compound & symmetry & functional & remark & result \\
\hline
InZrSc$_2$B & No. 123 & ML-r2SCAN & - & figure of merit ρ$_{0λ}$ 67 ×10⁻¹⁶ Ω m² \\
RuNiPt$_2$ & No. 99 & ML-r2SCAN & - & imaginary part of the dielectric constant due to interband transitions at 1.5 eV 46.8 \\
YTc3Si2 & P-6 & ML-r2SCAN+rVV10 & - & modulus of elasticity in tension 176 GPa \\
AgZnSe$_2$O$_8$ & No. 2 & ML-r2SCAN & - & sound velocity v$_T$ (shear mode) 2.33 km s⁻¹ \\
Rh$_3$MoSc$_4$ & No. 47 & ML-r2SCAN & - & sound velocity v$_T$ (shear mode) 2.83 km s⁻¹ \\
LaRu3Ge5 & R3m & ML-r2SCAN & - & volume per atom 17.6 Å^3/atom \\
Ta2B on AlP(001) & - & ML-r2SCAN with HSE06 band edges & this method failed a lab check & Schottky barrier Φ$_p$ 1.73 eV \\
Eu9Zn6Sb14 & C2/m & ML-r2SCAN+rVV10 & - & ρλ figure of merit along the worst transport axis 222 ×10⁻¹⁶ Ω m² \\